Task: estimate the ML model of a dielectric-dependent hybrid + spin-orbit coupling result for YGa0.75Lu0.25O3/LaSc0.75In0.25O3 on NaTa0.75Sb0.25O3(001) (remark: this method failed a lab check).
Answer: conduction-band edge of LaSc₀.₇₅In₀.₂₅O₃ above that of YGa₀.₇₅Lu₀.₂₅O₃ 0.34 eV

Q: What does ML-HSE06 give for Cr₈GePb₇O₃₂ [Amm2]?
A: The predicted band-gap energy is 2.03 eV.

Task: estimate the ML-r²SCAN with HSE06 band edges result for a Ge vacancy defect (Vac_Ge) in Ba₃CaLa₈Ge₄O₂₄ [R3̄] (in the growth that favours it most) (remark: further charges may be stable).
Answer: E_form (EF at midgap) 1.36 eV

Task: estimate the ML-r²SCAN, quasi-harmonic to first order result for Sr₅Bi₅PdNi₄O₂₀ [P1].
Answer: average linear CTE at 300 K (r2SCAN) 10.6 ×10⁻⁶ K⁻¹

Q: What does ML-HSE06 + spin-orbit coupling give for the interface of InₓGa₁₋ₓP (x = 0.4375) with In₀.₅Al₀.₁₂₅Ga₀.₃₇₅As₀.₆₂₅P₀.₃₇₅ (substrate: GaAs(001)) (remark: this method failed a lab check)?
A: The conduction-band edge of In₀.₅Al₀.₁₂₅Ga₀.₃₇₅As₀.₆₂₅P₀.₃₇₅ above that of In₀.₄₃₇₅Ga₀.₅₆₂₅P is -0.27 eV.

Q: What does ML-r²SCAN give for Ca2AgGe2 [C2/m]?
A: The plasma energy ħω_p is 3.04 eV.

Q: What does ML-HSE06 + spin-orbit coupling give for the interface of In₀.₀₆₂₅Ga₀.₉₃₇₅As₀.₇₅Sb₀.₂₅ with ZnₓMg₁₋ₓS (x = 0.25) (substrate: AlAs(001)) (remark: this method failed a lab check)?
A: The conduction-band edge of Zn₀.₂₅Mg₀.₇₅S above that of In₀.₀₆₂₅Ga₀.₉₃₇₅As₀.₇₅Sb₀.₂₅ is 0.47 eV.

Q: What does ML-RPBE give for the (10-10) surface of Mn2MgC [P63/mmc]?
A: The RPBE ΔE_ads(*N) is -0.65 eV.